# Learned estimates of DFT results for known or invented materials

According to ML-HSE06, monoclinic N2TeSe2 in C2/m, No. 12 has an estimated energy band gap of 1.03 eV.
At the ML-r2SCAN+rVV10 with HSE06 band edges level, monolayer Sb2Te3 on Ru(11-20) (remark: this method failed a lab check) shows an electron Schottky barrier of -0.09 eV.
According to ML-r2SCAN, Ga2AsP (001) with a Rh3Te2 overlayer has an interface energy of 0.44 J/m².
According to ML-HSE06, Rb17Sc3In16Ga2O40 in Pm has an estimated energy band gap of 3.12 eV.
According to ML-r2SCAN+rVV10, a-(Al2O3)0.264(La2O3)0.164(TiO2)0.3(SrO)0.271 (remark: a learned potential made the glass) has a gravimetric density of 4.37 g/cm^3.
According to ML-r2SCAN, the a-SiO2/a-HfO2 interface with Ga–V oxide interlayer (cation ratio 75:25) (remark: a learned potential made the glass; this method failed a lab check; the HfO2 is largely crystalline) has a threshold voltage shift ΔVth of 0.076 V.
According to ML-r2SCAN+rVV10, the PtTe2/ML PdSe2 junction has an unrelaxed work of separation W_sep of 0.31 J/m².
At the ML-r2SCAN with HSE06's shift level, amorphous Ag0.23Te0.34Se0.43 (remark: a learned potential made the glass; this method failed a lab check) shows an estimated band gap energy by the Tauc method of 0.48 eV.
At the ML-r2SCAN level, a neutral vacant Ti site in triclinic Ti7GeO16 in P1, No. 1 (Ti-rich) shows an energy of formation of 13.04 eV.
At the ML-r2SCAN level, hexagonal Zn4W4Mo3N14 in P-6m2, No. 187 shows a hole mass of 0.88 m₀.
At the ML-r2SCAN+rVV10 level, triclinic Cd4Cu2Sn2Se7 in P-1, No. 2 shows a hole mass of 0.79 m₀.
According to ML-HSE06, Be8MnAl7Ge8N24 in P1 has an estimated energy band gap of 2.22 eV.